These calculated values have been blurred a little, so none is exact

{"compound": "hafnium(IV) oxide (HfO2)", "space_group": "Pca2_1, No. 29", "system": "nitrogen-scandium pair (N_{O}–Sc_{Hf})", "method": "approximate HSE06", "(0/2-) defect level below the bottom of the conduction band [eV]": 4.2}
{"compound": "theta-aluminum(III) oxide", "space_group": "C2/m, No. 12", "system": "hafnium-hafnium pair (Hf_{Al}–Hf_{Al})", "method": "approximate HSE06", "(+/0) defect level above the top of the valence band [eV]": 5.73}